This document contains no calculations or measurements, only machine-learned estimates of what each named method would give. Some random noise has been added.

Using ML-estimated HSE06, we find that the pairing energy (isolated neutral defects minus neutral pair, positive if bound) for the nearest-neighbour pair of Zn at an interstitial site and an interstitial Li atom in α-Al2O3 is about -0.19 eV.
Q: What is the ML-estimated HSE06 binding energy (energy released when two neutral defects form a neutral pair) for a pair of adjacent defects in bixbyite Y2O3 comprising the Se-on-O substitution and interstitial Ni? A: 0.6 eV.
For a defect pair in bulk 2H-MoS2 with the Cr_Mo substitutional defect next to one Ni atom in an interstitial position, the ML-estimated HSE06 complex binding energy (sum of the two neutral formation energies minus that of the neutral pair) is about 1.0 eV.
For SrTiO3 (I4/mcm) with an extra Co atom between lattice sites sitting right next to substitutional Fe on the Sr site, the pair binding strength (energy by which the neutral pair lies below its separate neutral constituents) expected from ML-estimated HSE06 is 1.52 eV.
The ML-estimated HSE06 number for the complex binding energy (sum of the two neutral formation energies minus that of the neutral pair) of an extra Cr atom between lattice sites and the Mo interstitial on neighbouring sites in ZrSiO4 (I41/amd) is 1.34 eV.
If you need the binding energy (neutral pair relative to its separate neutral parts, positive if bound) for a pair of adjacent defects in bulk 2H-WS2 comprising the W vacancy and Y occupying one W site, ML-estimated HSE06 gives 0.2 eV.
With the ML-estimated HSE06 functional, the complex binding energy (sum of the two neutral formation energies minus that of the neutral pair) for the first-neighbour pair formed by Ti occupying one Mo site and Se at a site normally held by S in bulk 2H-MoS2 works out to 0.1 eV.
In the ML-estimated HSE06 description of a single Pd interstitial as a nearest neighbour of Si substituting for N in GaN, the neutral binding energy (referenced to the two isolated neutral defects, positive if pairing is favoured) is 3.2 eV.
Within the ML-estimated HSE06 approximation, the defect binding energy (pair and separate parts all uncharged, positive means bound) for the first-neighbour pair formed by one W atom in place of a host Zn atom and one C atom in an interstitial position in ZnTe takes the value 4.4 eV.
We report the ML-estimated HSE06 pair dissociation energy (energy needed to split the neutral pair into isolated neutral defects) for the Au-on-Si substitution as a nearest neighbour of a single Au atom replacing Si in SiC (P63mc) as 1.5 eV.
